compound; method; density [g/cm³]
amorphous germanium tantalum yttrium oxynitride (Ta/(Ge+Ta+Y) = 0.09, Y/(Ge+Ta+Y) = 0.04, N/(N+O) = 0.25); an ML model of a learned potential; 4.23